## Pnma Fe3C(010) on P63/mmc MoTe2(0001)
ML-r2SCAN+rVV10 results
remark: this method failed a lab check
work of separation: 1.29 J m⁻²

## Au(111) [Fm-3m]/BaTiO3(100) [P4mm] interface
ML-r2SCAN+rVV10 results
remark: this method failed a lab check
work of separation: 0.85 J m⁻²

## CuGaS2(110) [I-42d]/CdS(110) [F-43m] interface
ML-r2SCAN+rVV10 results
remark: this method failed a lab check
work of separation: 0.60 J m⁻²

## Im-3m Li(100) on P63/mmc Ti2InN(0001)
ML-r2SCAN+rVV10 results
remark: this method failed a lab check
work of separation: 2.00 J m⁻²

## LaN(100) [Fm-3m]/HoNiSb(110) [F-43m] interface
ML-r2SCAN+rVV10 results
remark: this method failed a lab check
work of separation: 1.34 J m⁻²

## Pm-3n Mo3Ge(100) on Pnnm RuP2(101)
ML-r2SCAN+rVV10 results
remark: this method failed a lab check
work of separation: 3.94 J m⁻²

## Li(110) [Im-3m]/ScPdSb(110) [F-43m] interface, coincidence cell 2
ML-r2SCAN+rVV10 results
remark: this method failed a lab check
work of separation: 1.61 J m⁻²

## HfC(100) [Fm-3m]/GaP(110) [F-43m] interface
ML-r2SCAN+rVV10 results
remark: this method failed a lab check
work of separation: 1.03 J m⁻²

## NaHF2(01-12) [R-3m]/GaAs(110) [F-43m] interface
ML-r2SCAN+rVV10 results
remark: this method failed a lab check
work of separation: 0.30 J m⁻²

## Fm-3m LiBr(100) on Fddd TiSi2(111)
ML-r2SCAN+rVV10 results
remark: this method failed a lab check
work of separation: 0.32 J m⁻²

## RbF(100) [Fm-3m]/NdOBr(001) [P4/nmm] interface
ML-r2SCAN+rVV10 results
remark: this method failed a lab check
work of separation: 0.18 J m⁻²

## BeO(10-10) [P63mc]/As2Te3(001) [C2/m] interface
ML-r2SCAN+rVV10 results
remark: this method failed a lab check
work of separation: 0.32 J m⁻²

## Fm-3m TaC(100) on I-42d CuInS2(101)
ML-r2SCAN+rVV10 results
remark: this method failed a lab check
work of separation: 1.00 J m⁻²

## Im-3m Na(100) on Fm-3m Rh(111)
ML-r2SCAN+rVV10 results
remark: this method failed a lab check
work of separation: 1.70 J m⁻²

## P63mc CuI(10-10) on Pa-3 MgSe2(110)
ML-r2SCAN+rVV10 results
remark: this method failed a lab check
work of separation: 0.53 J m⁻²

## HfSi2(010) [Cmcm]/HfZrO4(001) [P-1] [baddeleyite (001)] interface
ML-r2SCAN+rVV10 results
remark: this method failed a lab check
work of separation: 2.28 J m⁻²

## Fm-3m GeTe(111) on I4/mmm Pt2Si(112)
ML-r2SCAN+rVV10 results
remark: this method failed a lab check
work of separation: 1.45 J m⁻²

## Cu2ZnSnS4(100) [I-4]/MoS2(0001) [R3m] interface
ML-r2SCAN+rVV10 results
remark: this method failed a lab check
work of separation: 0.17 J m⁻²

## P63/mmc La(0001) on F-43m AlAs(111)A
ML-r2SCAN+rVV10 results
remark: this method failed a lab check
work of separation: 2.18 J m⁻²

## LiI(110) [Fm-3m]/MgGeN2(010) [Pna21] interface
ML-r2SCAN+rVV10 results
remark: this method failed a lab check
work of separation: 0.69 J m⁻²

## PtS2(0001) [P-3m1]/InGaP2(100) [P-4m2] [zincblende (110)] interface
ML-r2SCAN+rVV10 results
remark: this method failed a lab check
work of separation: 0.31 J m⁻²

## GaAs(100) [F-43m]/Ru(10-11) [P63/mmc] interface
ML-r2SCAN+rVV10 results
remark: this method failed a lab check
work of separation: 3.49 J m⁻²

## Ti(0001) [P63/mmc]/CaH2(001) [Pnma] interface, coincidence cell 3
ML-r2SCAN+rVV10 results
remark: this method failed a lab check
work of separation: 1.88 J m⁻²

## CaGeN2(101) [I-42d]/Bi2Se3(0001) [R-3m] interface
ML-r2SCAN+rVV10 results
remark: this method failed a lab check
work of separation: 0.70 J m⁻²

## LaOF(101) [P4/nmm]/CsAu(110) [Pm-3m] interface
ML-r2SCAN+rVV10 results
remark: this method failed a lab check
work of separation: 0.56 J m⁻²

## PbTiO3(100) [Pm-3m]/SrGd2O4(001) [Pnma] interface
ML-r2SCAN+rVV10 results
remark: this method failed a lab check
work of separation: 1.84 J m⁻²

## Pnma YF3(101) on R-3c CaCO3(10-11)
ML-r2SCAN+rVV10 results
remark: this method failed a lab check
work of separation: 1.00 J m⁻²

## TmMg(110) [Pm-3m]/Si(100) [Fd-3m] interface, coincidence cell 2
ML-r2SCAN+rVV10 results
remark: this method failed a lab check
work of separation: 2.67 J m⁻²

## Fm-3m Al(100) on F-43m AlP(110)
ML-r2SCAN+rVV10 results
remark: this method failed a lab check
work of separation: 1.04 J m⁻²

## B6As(10-11) [R-3m]/HfS3(001) [P21/m] interface
ML-r2SCAN+rVV10 results
remark: this method failed a lab check
work of separation: 1.28 J m⁻²

## P-3m1 CaI2(0001) on I41/a AgTcO4(001)
ML-r2SCAN+rVV10 results
remark: this method failed a lab check
work of separation: 0.26 J m⁻²

## YCu5(10-10) [P6/mmm]/ZnGeN2(010) [Pna21] interface
ML-r2SCAN+rVV10 results
remark: this method failed a lab check
work of separation: 2.70 J m⁻²